Q: What does ML-r²SCAN+rVV10 with HSE06 band edges give for Cr(110) on Ga2O3(010) (β-gallia structure)?
A: The electron barrier is 0.50 eV.

Q: What does ML-r²SCAN+rVV10 with HSE06 band edges give for Cr(110)/rock salt-type KCl(110)?
A: The electron barrier is 1.65 eV.

Task: estimate the ML-r²SCAN+rVV10 with HSE06 band edges result for In(101) on MgAl2O4(001) (spinel structure).
Answer: electron barrier 2.96 eV

Task: estimate the ML-r²SCAN+rVV10 with HSE06 band edges result for Ru(0001)/TiO2(101) (anatase type).
Answer: electron barrier 0.27 eV

Task: estimate the ML-r²SCAN+rVV10 with HSE06 band edges result for Pt3Sn(111)/calcite-type MgCO3(10−14).
Answer: electron barrier 3.33 eV

Q: What does ML-r²SCAN+rVV10 with HSE06 band edges give for Ru(0001) on MgSiN2(010) (β-NaFeO2 structure)?
A: The electron barrier is 2.98 eV.

Task: estimate the ML-r²SCAN+rVV10 with HSE06 band edges result for Ir(111)/K2NiF4-type Sr2TiO4(001).
Answer: electron barrier 1.28 eV

Q: What does ML-r²SCAN+rVV10 with HSE06 band edges give for Cr(110)/rock salt-type SrO(110)?
A: The electron barrier is 0.90 eV.